Rough figures, taken from calculations and perturbed at random

baddeleyite-type HfO2, Nb at a site normally held by Hf directly beside Sr occupying one Hf site / approximate HSE06 / binding energy (positive if they attract) (Nb_Hf(+1) + Sr_Hf(-2) → Nb_Hf–Sr_Hf(-1)): 0.44 eV
corundum (Al2O3), silicon atom occupying an aluminum site paired with an aluminum vacancy / approximate HSE06 (remark: Si_Al–v_Al can rearrange into a lower defect; v_Al can rearrange into a lower defect) / E_B (neutral): 7.52 eV